Provenance: each value below was estimated by a machine-learned model emulating the named method, and none was calculated or measured. Some random noise has been added.

The estimated HSE value of the binding energy E_b (isolated defects minus complex) for neutral pair from neutral constituents for a substitutional Mn atom adjacent to a W interstitial defect (Mn(Si)–W(i)) in Si is 2.6 eV.
Checked the estimated HSE Eb (positive = bound) for neutral defects for a Fe–In defect pair (Fe(Ge)–In(Ge)) in diamond-cubic germanium (Fd-3m, No. 227) and got 0.0 eV.
[estimated HSE] The sequential binding energy (energy with which the preformed neutral cluster holds one further neutral interstitial) for the defect in Si made by adding the C interstitial to a vacancy with four B on neighbouring lattice sites is 2.27 eV.
The estimated HSE prediction for the binding energy (positive if they attract) (between neutral defects) of the C–Pt complex (C_{Si}–Pt_{i}) in Si is about 0.2 eV.
The estimated HSE functional places the binding energy (positive if they attract) (between neutral defects) for the (S_i–Fe_Ge) defect complex in α-Ge at about 1.3 eV.
The estimated HSE binding energy (positive if they attract) (between neutral defects) for the F-Hf pair (F$_{\mathrm{i}}$–Hf$_{\mathrm{Si}}$) in silicon-I is 1.2 eV.
The entry for the sodium–nitrogen complex (NaGe–NSi) in zinc blende Si$_{0.5}$Ge$_{0.5}$ (F$\bar{4}$3m, an ordered alloy) records the estimated HSE E$_{bind}$ (neutral pair from neutral constituents, energy released on pairing) as 2.6 eV.
The estimated HSE functional places the binding energy of the complex (positive = bound) for neutral pair from neutral constituents for the Li-La pair (Li$_\text{i}$–La$_\text{Ge}$) in zinc-blende Si$_{0.5}$Ge$_{0.5}$ (ordered mixed crystal) at 1.8 eV.
Within the estimated HSE approximation, the complex binding energy for neutral pair from neutral constituents (energy cost of separating the pair) for the Co-Cr pair (CoSi–CrGe) in zinc blende SiGe (F-43m, ordered alloy) takes the value 1.53 eV.
Turning to a single BiV defect in diamond cubic elemental silicon after capturing the Zr_i defect, the estimated HSE trapping energy (energy released when the neutral cluster binds one more neutral interstitial) amounts to 2.86 eV.
The predicted binding energy E$_{b}$ (energy cost of separating the pair) for neutral pair from neutral constituents for Pd on Ge's site next to Ru on Si's site in zinc-blende SiGe (F-43m, an ordered alloy), using estimated HSE, is about 0.27 eV.
Within the estimated HSE approximation, the binding energy (positive if they attract) (between neutral defects) for a vanadium substitutional adjacent to interstitial fluorine in diamond cubic Si takes the value 1.86 eV.
Estimated HSE pair binding energy (> 0 is attractive) for neutral pair from neutral constituents for Co on Si's site next to W on Si's site in diamond cubic Si (Fd-3m): about 1.15 eV.
